Surrogate-model predictions

crystal	functional	remark	work of interfacial separation [J/m²]
film of 413 MAX phase AlTi$_{4}$N$_{3}$(0001) on cubic Sr$_{3}$SnO(100)	ML-estimated r2SCAN+rVV10	-	2.09
film of tetragonal YSi$_{2}$(101) on orthorhombic Rb$_{2}$S$_{3}$(010)	ML-estimated r2SCAN+rVV10	this method failed a lab check: work of separation	1.76
film of hexagonal YGa$_{2}$(0001) on B2 VTc(110)	ML-estimated r2SCAN+rVV10	-	3.31
film of rhombohedral SrNiF$_{6}$(11$\bar{2}$0) on tetragonal YPO$_{4}$(100)	ML-estimated r2SCAN+rVV10	-	0.41